We used a machine-learned model to estimate what the named method would give for every value below; these are not calculations or measurements. Some random noise has been added.

For the Y(0001)/TaN(10-11) (ε-TaN structure) boundary decorated with an amount of F equivalent to 0.58 ML (remark: this method has passed no lab check, and failed one on pairs that react), surrogate r2SCAN+rVV10 gives the relaxed separation energy per unit area as 2.70 J/m².
For the interface between Bi(0001) and Al-ended Nb2AlC(0001) (211 MAX structure) containing 2.4 atoms/nm² of H (remark: this method has passed no lab check, and failed one on pairs that react), the surrogate r2SCAN+rVV10 relaxed work of separation is 1.3 J/m2.
For the segregation energy (final minus initial energy as the dopant leaves the semiconductor interior for the best interface site) for Sn on a host lattice site at an interface site in the YGe (CrB type)/Si(110) stack (remark: an idealized interface), the surrogate r2SCAN value is -0.24 eV.
This section concerns the Ga(010)/FeB-type TiSi(001) stack with 2.5e14 atoms/cm² of O between the layers (remark: this method has passed no lab check, and failed one on pairs that react), whose work of separation in surrogate r2SCAN+rVV10 is 1.5 J/m2.
Surrogate HSE06 predicts the defect-pair binding energy (all species neutral, positive for attraction) for a complex of F substituting for O and the vanadium interstitial at nearest-neighbour separation in SrTiO3 (I4/mcm) to be 0.1 eV.
[surrogate HSE06] The pair binding strength (energy by which the neutral pair lies below its separate neutral constituents) for the Zn-on-Ge substitution directly beside the Fe_i defect in quartz-type GeO2 is 6.4 eV.
Within the surrogate r2SCAN approximation, the segregation energy per atom (most stable interface position minus a position inside the semiconductor) for the W_i defect at the boundary between Ge(001) and a film of CaSi (remark: an idealized interface) takes the value -1.8 eV.
